Machine-learning estimates, not calculations

Crystal, Functional, Remark, Interfacial work of separation [J/m^2]
Nb5Si3(101) on Rb2Se(111), surrogate r2SCAN+rVV10, this method failed a lab check: work of separation, 0.82
Ag3Sn(001) on ZnF2(100), surrogate r2SCAN+rVV10, this method failed a lab check: work of separation, 0.51
ZrGe2(010) on NbGa3(112), surrogate r2SCAN+rVV10, -, 3.15
β-Co(111) on BaNb4O6(001), surrogate r2SCAN+rVV10, -, 1.81
I-4 Zr3Te(110) on F-43m TiCoSb(110), surrogate r2SCAN+rVV10, this method failed a lab check: work of separation, 3.6
GeO2(0001) (quartz type) covered by V(110), surrogate r2SCAN+rVV10, this method failed a lab check: a work of adhesion's change between two substrates, 2.9
R-3m NaN3(01-12) on F-43m AlP(100), surrogate r2SCAN+rVV10, -, 0.63
Al(111) on InN(0001)A, surrogate r2SCAN+rVV10, this method failed a lab check: work of separation, 2.6
TaRu(101) on Mg3NF3(100), surrogate r2SCAN+rVV10, this method failed a lab check: work of separation, 2.24
Mo2N(101) on InGaSb2(100) [zincblende (110)], surrogate r2SCAN+rVV10, this method failed a lab check: work of separation, 2.96
Im-3m Li(110) on Pm-3m LuMg(100), surrogate r2SCAN+rVV10, -, 1.48
Si-terminated A15-type Mo3Si(110) covered by Pt3Sn(111), surrogate r2SCAN+rVV10, "this method has passed no lab check, and failed one on pairs that react", 3.34